A fitted model's guesses for possibly hypothetical materials (not calculations).

We ran ML-r²SCAN+rVV10 on tetragonal Cu2AuGeTe4 (space group I-4, no. 82) and found that its highest plasma frequency ω_p in any direction is 3.11 eV.
When orthorhombic Sc6O2TeSe3 (space group Pmm2, no. 25) is calculated with ML-r2SCAN, the highest plasma frequency ω_p in any direction is 2.62 eV.
When orthorhombic Ti6Nb5Au (space group Immm, no. 71) is calculated with ML-r2SCAN, the highest plasma frequency ω_p in any direction is 4.15 eV.
When orthorhombic Ca5Mg4Zn2 (space group Pbam, no. 55) is calculated with ML-r2SCAN, the highest plasma frequency ω_p in any direction is 4.27 eV.